Estimated by a model fitted to DFT

3C-SiC (F-43m), N on C's site next to S on C's site by estimated DFT-HSE06 → E_bind (energy cost of separating the pair) for N_C⁺¹ + S_C⁺² + e⁻ ⇌ (N_C–S_C)⁺² -0.48 eV
monoclinic HfO2 (P21/c), In on Hf's site next to Re on Hf's site by ML-DFT-HSE06 (remark: shallow levels aren't counted) → charge-state transition level (0/+1) referenced to the VBM 2.82 eV